Machine-learning estimates, not calculations

compound  symmetry  case  functional  result
β-Ga2O3  C2/m  Cl on O's site next to interstitial Fe  estimated hybrid DFT (HSE06)  binding energy (positive if they attract) (Fermi level at mid-gap) -0.53 eV
cubic yttrium oxide  -  defect pair of Ge on the Y site and interstitial Mn  ML-hybrid DFT (HSE06)  binding energy (positive if they attract) (Ge_Y(+1) + Mn_i(+3) → Ge_Y–Mn_i(+4)) 0.19 eV
theta-alumina  -  defect pair of Ga on the Al site and interstitial Li  ML-predicted hybrid DFT (HSE06)  binding energy (positive if they attract) (Ga_Al(0) + Li_i(+1) → Ga_Al–Li_i(+1)) 0.03 eV
diamond-cubic germanium  Fd-3m  defect pair of Al at a substitutional site and In at a substitutional site  ML-hybrid DFT (HSE06)  binding energy (positive if they attract) (between neutral defects) -0.12 eV
3C-silicon carbide  -  defect pair of Ge on the Si site and the C vacancy  ML-hybrid DFT (HSE06)  binding energy (positive if they attract) (Ge_Si(0) + v_C(0) → Ge_Si–v_C(0)) 0.45 eV
ZnTe (zinc telluride)  F-43m  defect pair of the Te vacancy and interstitial F  ML-predicted hybrid DFT (HSE06)  binding energy (positive if they attract) (between neutral defects) 1.48 eV
C  Fd-3m  P on C's site next to interstitial H  ML-predicted hybrid DFT (HSE06)  binding energy (positive if they attract) (P_C(+1) + H_i(0) → P_C–H_i(+1)) -0.22 eV
cubic gallium arsenide  -  defect pair of Se on the As site and Si on the As site  ML-predicted hybrid DFT (HSE06)  binding energy (positive if they attract) (Se_As(+1) + Si_As(-1) → Se_As–Si_As(0)) 0.28 eV
low quartz (silica)  -  defect pair of F on the O site and Zn on the Si site  ML-predicted hybrid DFT (HSE06)  binding energy (positive if they attract) (F_O(+1) + Zn_Si(-1) → F_O–Zn_Si(0)) 2.76 eV
monoclinic HfO2  P21/c  W on Hf's site next to interstitial vanadium (V, which isn't a vacancy)  estimated hybrid DFT (HSE06)  binding energy (positive if they attract) (W_Hf(+2) + vanadium_i(+2) → W_Hf–vanadium_i(+4)) -0.63 eV
rock salt magnesium oxide  -  defect pair of Cd on the Mg site and interstitial Li  estimated hybrid DFT (HSE06)  binding energy (positive if they attract) (Cd_Mg(-1) + Li_i(+1) + e⁻ → Cd_Mg–Li_i(-1)) 0.86 eV
hexagonal lanthanum oxide  -  defect pair of C on the La site and F on the O site  ML-predicted hybrid DFT (HSE06)  binding energy (positive if they attract) (C_La(+3) + F_O(+1) → C_La–F_O(+4)) 0.17 eV